Estimated by a model fitted to DFT

* 4H-SiC, Ag_C-B_Si pair: ML-predicted HSE06 (remark: shallow levels aren't counted) transition level below conduction band (-2/-3) 0.28 eV
* Hf0.5Zr0.5O2 in hafnia's polar orthorhombic form, with Hf and Zr in alternate (001) planes, nearest-neighbor pair of an Y_Hf substitution and a Be_Zr substitution: ML-estimated HSE06 (remark: shallow levels aren't counted) ε(-1/-3) measured down from the conduction band edge 3.78 eV
* C in Fd-3m, complex of As occupying one C site and the Na interstitial at nearest-neighbour separation: ML-HSE06 (remark: shallow levels aren't counted) ε(+2/+1) measured down from the conduction band edge 1.86 eV
* bixbyite In2O3 in Ia-3, Hf occupying one In site immediately neighbouring substitutional S on the O site: ML-estimated HSE06 (remark: shallow levels aren't counted) charge transition level (+7/+5) below the conduction band minimum 2.08 eV
* wurtzite GaN, substitutional Si on the Ga sublattice next to an extra, interstitial Cu atom: ML-predicted HSE06 (remark: shallow levels aren't counted) transition level below conduction band (+3/+2) 3.18 eV
* monoclinic ZrO2, substitutional W on the Zr site in the first coordination shell of F at a site normally held by O: ML-predicted HSE06 (remark: shallow levels aren't counted) -1/-2 thermodynamic level below the CBM 0.07 eV
* β-Si3N4 in P63/m, nearest-neighbour pair of the Zn-on-Si substitution and Sn on the Si sublattice: ML-HSE06 (remark: shallow levels aren't counted) 0/-1 transition level relative to the CBM (downward) 5 eV
* 2H-WSe2, Zn substituting for W next to Nb substituting for W: estimated HSE06 (remark: shallow levels aren't counted) depth of the 0/-1 level below the CBM 1.25 eV
* zinc-blende CdTe in F-43m, P on Te's site next to interstitial vanadium (V, which isn't a vacancy): ML-predicted HSE06 hybrid DFT (remark: shallow levels aren't counted) transition level below conduction band (+1/0) 0.73 eV
* zinc-blende ZnSe in F-43m, Sr at a Zn site beside a N atom occupying a Se site: ML-estimated HSE06 (remark: shallow levels aren't counted) E_C − ε(0/-1) 2.38 eV
* diamond cubic Si in Fd-3m, Pd on Si's site next to interstitial vanadium (V, which isn't a vacancy): ML-HSE06 hybrid DFT (remark: shallow levels aren't counted) (−1/0) thermodynamic transition level below the conduction band edge 0.21 eV
* polar orthorhombic HfO2, Cd_Hf-Te_O pair: ML-predicted HSE06 (remark: shallow levels aren't counted) energy of the +6/+4 transition below the conduction band bottom 5.65 eV
* Si2N2O in Cmc21, W_Si-V_Si complex: ML-HSE06 (remark: shallow levels aren't counted) transition level below conduction band (-3/-4) 1.03 eV
* zinc-blende InP, Fe_In-Mg_In complex: ML-predicted HSE06 (remark: shallow levels aren't counted) energy of the -1/-2 transition below the conduction band bottom 0.32 eV
* monoclinic Ga2O3, C on Ga's site next to interstitial Ga: estimated HSE06 (remark: shallow levels aren't counted) ε(+4/+2) measured down from the conduction band edge 1.65 eV
* cubic Y2O3 in Ia-3, Li atom occupying an Y site paired with substitutional P on the O sublattice: ML-predicted HSE06 (remark: shallow levels aren't counted) +3/+1 level below the conduction band minimum 3.34 eV
* θ-Al2O3, O_i interstitial beside interstitial Al: surrogate HSE06 (remark: shallow levels aren't counted) transition level below conduction band (+2/+1) 4.68 eV
* wurtzite BeO, substitutional Cl on the O sublattice beside B at a Be site: ML-HSE06 (remark: shallow levels aren't counted) transition level below conduction band (+2/0) 3.64 eV
* MgO in Fm-3m, complex of scandium substituting for magnesium and a manganese interstitial: ML-predicted HSE06 (remark: shallow levels aren't counted) transition level below conduction band (0/-1) 0.02 eV
* alpha-quartz SiO2 in P3221, C_O-V_Si pair: ML-HSE06 (remark: shallow levels aren't counted) -1/-2 transition level relative to the CBM (downward) 2.36 eV
* germanium, Al_Ge substitution next to substitutional In on the Ge sublattice: ML-predicted HSE06 (remark: shallow levels aren't counted) transition level below conduction band (-1/-2) 0.38 eV
* cubic BN, Cu in place of one B atom paired with an In_B substitution: estimated HSE06 (remark: shallow levels aren't counted) depth of the +1/0 level below the CBM 5.51 eV
* bulk 2H-WS2, S vacancy with a single Co interstitial as its nearest neighbour: ML-predicted HSE06 (remark: shallow levels aren't counted) +1/0 level below the conduction band minimum 1.22 eV
* hexagonal La2O3, nearest-neighbour pair of Hf occupying one La site and Cl substituting for O: ML-estimated HSE06 (remark: shallow levels aren't counted) -1/-2 thermodynamic level below the CBM 0.18 eV